Estimates for ideal, clean interfaces

cubic Pd3Sn(111)/rhombohedral RbSmO2(0001) interface by ML-r2SCAN+rVV10 (remark: this method failed a lab check: work of separation) → work of separation 0.5 J m⁻²
face-centered cubic Al(110)/trigonal Li2ZrF6(10-10) interface by ML-r2SCAN+rVV10 (remark: this method failed a lab check: work of separation) → work of separation 0.2 J m⁻²
tetragonal Sn(101)/cubic ScPd3(110) interface by ML-r2SCAN+rVV10 → work of separation 3 J m⁻²
orthorhombic SrSn(010)/cubic ScPd3(110) interface by ML-r2SCAN+rVV10 → work of separation 2.2 J m⁻²
tetragonal MoO2(100)/tetragonal SnF4(001) interface by ML-r2SCAN+rVV10 (remark: this method failed a lab check: work of separation) → work of separation 0.2 J m⁻²
Re(0001)/N-ended Ta2N(11−21) by ML-r2SCAN+rVV10 (remark: this method has passed no lab check, and failed one on pairs that react) → work of separation 3.6 J m⁻²
Pt(001) on YSi(010) (CrB structure) by ML-r2SCAN+rVV10 (remark: this method has passed no lab check, and failed one on pairs that react) → work of separation 4.4 J m⁻²
cubic LaPd3(111)/face-centered cubic Pt(111) interface by ML-r2SCAN+rVV10 → work of separation 3.4 J m⁻²
R-3c Zr3O(10-11) on I-4 ZnGa2Se4(100) by ML-r2SCAN+rVV10 (remark: this method failed a lab check: work of separation) → work of separation 2.2 J m⁻²
orthorhombic Ca2Ge(100)/cubic Li2AgSb(100) interface by ML-r2SCAN+rVV10 → work of separation 1.4 J m⁻²
Cmcm CrB(021) on I4/mcm KN3(112) by ML-r2SCAN+rVV10 (remark: this method failed a lab check: work of separation) → work of separation 0.5 J m⁻²
cubic VFeSb(110)/orthorhombic SrGd2O4(001) interface by ML-r2SCAN+rVV10 → work of separation 1.6 J m⁻²
t-ZrO2(001)/orthorhombic perovskite KNbO3(100) interface by ML-r2SCAN+rVV10 → work of separation 0.7 J m⁻²
TiSi2(111) (Fddd)/tetragonal Cu2HgSiTe4(103) interface by ML-r2SCAN+rVV10 (remark: this method failed a lab check: work of separation) → work of separation 1.2 J m⁻²
rhombohedral MgTiO3(0001)/trigonal Ag2BaS2(0001) interface by ML-r2SCAN+rVV10 → work of separation 0.9 J m⁻²
Fm-3m Al(110) on Pnma Nb2C(100) by ML-r2SCAN+rVV10 → work of separation 3.8 J m⁻²
Zn(0001)/Al2SiO5(101) by ML-r2SCAN+rVV10 (remark: this method failed a lab check: a work of adhesion's change between two substrates) → work of separation 0.3 J m⁻²
cubic LaMg(100)/CsCl-type TbMg(111) interface by ML-r2SCAN+rVV10 → work of separation 1.6 J m⁻²
Cu(001)/graphite-type C(0001) by ML-r2SCAN+rVV10 (remark: this method failed its lab check) → work of separation 0.5 J m⁻²
tetragonal NbP(001)/tetragonal AgAlSe2(101) interface by ML-r2SCAN+rVV10 (remark: this method failed a lab check: work of separation) → work of separation 2.2 J m⁻²
Fm-3m LaBi(100) on Fm-3m PmPo(100) by ML-r2SCAN+rVV10 → work of separation 1.4 J m⁻²
cubic Ir(111)/orthorhombic NbB(001) interface by ML-r2SCAN+rVV10 → work of separation 5.1 J m⁻²
CrB-type TaB(111)/fcc Cu(100) interface by ML-r2SCAN+rVV10 → work of separation 3.7 J m⁻²
cubic CsCl(100)/cubic LiCl(100) interface by ML-r2SCAN+rVV10 → work of separation 0.2 J m⁻²
hexagonal Nb2GaC(0001)/tetragonal CuGaSe2(101) interface by ML-r2SCAN+rVV10 (remark: this method failed a lab check: work of separation) → work of separation 2.9 J m⁻²
hexagonal FeSn(0001)/cubic PdCu3(110) interface by ML-r2SCAN+rVV10 → work of separation 3 J m⁻²
MgCu2-type YNi2(100)/trigonal HfTe2(0001) interface by ML-r2SCAN+rVV10 → work of separation 1.5 J m⁻²
hexagonal Mg(0001)/tetragonal CoSn2(100) interface by ML-r2SCAN+rVV10 → work of separation 1.5 J m⁻²
orthorhombic Pb3O4(110)/cubic ZrO2(111) interface by ML-r2SCAN+rVV10 → work of separation 0.6 J m⁻²
Pm-3m BaNbO3(110) on Cmce P(010) by ML-r2SCAN+rVV10 (remark: this method failed a lab check: work of separation) → work of separation 0.6 J m⁻²
I4/mmm Pt2Si(100) on Pnnm RuP2(101) by ML-r2SCAN+rVV10 (remark: this method failed a lab check: work of separation) → work of separation 2.6 J m⁻²
cubic HfW2(111)/B2 TmTl(111) interface by ML-r2SCAN+rVV10 → work of separation 3.9 J m⁻²